Neural-network predictions for materials that may not exist (not calculations):

[ML-DFT (r2SCAN)] amorphous WZr (atomic ratio W:Zr = 77:23) (remark: a learned potential made the glass; the modulus is about 15% above a fully relaxed glass's): modulus of elasticity in tension = 161 GPa
[ML-r²SCAN+rVV10] amorphous Ge26Se19S48Te7 (remark: a learned potential made the glass): modulus of elasticity in tension = 14 GPa
[ML-r²SCAN+rVV10] amorphous Al17Te51Se20S12 (remark: a learned potential made the glass): modulus of elasticity in tension = 22 GPa
[ML-DFT (r2SCAN)] amorphous TiY (atomic ratio Ti:Y = 66:34) (remark: a learned potential made the glass; the modulus is about 15% above a fully relaxed glass's): modulus of elasticity in tension = 56 GPa
[ML-r²SCAN+rVV10] amorphous NiAsTe (atomic ratio Ni:As:Te = 32:9:59) (remark: a learned potential made the glass): modulus of elasticity in tension = 28 GPa
[ML-r²SCAN+rVV10] amorphous W–Al–O–N (27 at.% W, 4.8 at.% Al, 28.7 at.% O and 39.6 at.% N) (remark: a learned potential made the glass): modulus of elasticity in tension = 121 GPa
[ML-r²SCAN+rVV10] amorphous ZrBCO (atomic ratio Zr:B:C:O = 16:46:32:6, 1.538 g/cc) (remark: a learned potential made the glass): modulus of elasticity in tension = 115 GPa
[ML-r²SCAN+rVV10] amorphous SiN:H (85 at.% Si, 6 at.% N and 9 at.% H, 2.337 g/cc) (remark: a learned potential made the glass): modulus of elasticity in tension = 113 GPa